ML estimates.

Crystal, Symmetry, Functional, Remark, Result
Fm3̄m Pt(111) on top of P4mm BaTiO₃(100), -, ML-r²SCAN+rVV10 with HSE06 band edges, this method failed a lab check, n-type barrier height 0.60 eV
Au₃Mn₄Zn, Im3̄m, ML-DFT-PBEsol, -, predicted band gap 0.00 eV